Estimates, from a fitted model

# ML-estimated formation enthalpy [eV/atom]; ML-estimated Debye characteristic temperature [K]; ML-estimated Young modulus [GPa]; ML-estimated CTE [10⁻⁶/K]
Fe2SO2 -1.2, 380, 102, 12.8
Al4TiMgSr2O11 -3.4, 540, 142, 6.6
europium zinc oxide (EuZnO3) -2.5, 390, 154, 10.0
Zr3Co3BiO12 -2.4, 490, 218, 7.2
CaH6SO7 -1.6, 390, 38.2, 22.9
H4O6 -0.22, 300, 19.0, 37.1
NdOs2 intermetallic -0.14, 200, 142, 7.7
Ca3K2Si3O6 -2.5, 500, 111, 14.6
SnNa4 intermetallic -0.25, 220, 21.3, 39.8
ytterbium phosphide (Yb5P8) -1.2, 290, 113, 11.4
palladium tin oxide (Pd2SnO4) [R-3, #148] -1.2, 380, 149, 7.3
NiSn2 [P6222] -0.24, 250, 103, 16.1
nickel oxide (NiO2) -0.77, 470, 136, 9.4
Ti9Au intermetallic -0.13, 350, 137, 10.4
La6BO12 -3.6, 370, 123, 9.9
AlAu intermetallic -0.41, 250, 118, 15.4
NaSr3Sb5H6O14 -1.7, 270, 52, 17.9
YbAl intermetallic [Pm-3m, #221] -0.41, 250, 78, 18.6
Pr0.65Nd0.35Al2 intermetallic -0.56, 360, 119, 13.2
Ce5Co2Ag6 -0.21, 160, 52, 14.9
BiOs2 intermetallic [P6_3/mmc, #194] 0.40, 230, 182, 7.7
BrDy3O4 [Cmcm, #63] -3.7, 320, 117, 10.5
Ba6Mn intermetallic 0.05, 100, 13.7, 22.7
HoRh3 intermetallic -0.56, 300, 189, 11.1
cobalt selenide (CoSe3) -0.34, 330, 135, 12.2
sodium telluride (NaTe) -0.8, 170, 21.9, 33.6
HoEu4I4NO6 -2.7, 210, 65, 13.8
beryllium palladium selenide (Be2Pd3Se8) -0.46, 210, 43.9, 11.0
Eu6LiAs11O27 -2.2, 310, 69, 12.0
Mn3Al2(GeO4)3 -2.4, 610, 208, 6.3
CaAs2 -0.77, 290, 70, 15.4
potassium oxide (K2O3) -1.1, 280, 32.1, 34.8